ML estimates for materials that may not exist (not first-principles results)

compound, theory, remark, mass density [g cm⁻³]
a-Ge31Se23Ta18Te28, ML-r2SCAN+rVV10, a learned potential made the glass, 6.4
amorphous Sb36Sn13Se31Te20, ML-r2SCAN+rVV10, a learned potential made the glass, 5.7
a-Si0.48K0.25Al0.16B0.11O1.49, ML-r2SCAN+rVV10, a learned potential made the glass, 2.2
amorphous B18Zr82 alloy, ML-r2SCAN, a learned potential made the glass, 6.3